A fitted model's guesses for materials that may not exist (not first-principles results):

orthorhombic Sc₂In₃Si (Pmm2) by ML-DFT-r2SCAN -> volume 21.7 A^3/atom
rhombohedral BaSrNi₂BiAs (R3m) by ML-DFT-r2SCAN -> elastic tensor component C12 48 GPa